Estimates, from a fitted model

# ML-estimated band gap [eV]; ML-estimated incompressibility [GPa]; ML-estimated room-temperature thermal conductivity [W/(cm K)]
CsPrGeSe4 is 2.35 20.4 0.0069
K4ZrPd2F12 is 2.96 37.5 0.0132
BaLiBi5O9 (P2_1/c) is 2.62 48.0 0.0086
BaLaCuS3 (Pnma) is 2.35 53 0.0105
AgS6Sb2Sc is 1.39 39.9 0.0086
HoFe3(BO3)4 is 2.57 178 0.061
Cs3CoC6O6 is 3.08 28.1 0.0166
Ga3Cl2.1Br4.9 is 4.19 10.9 0.0130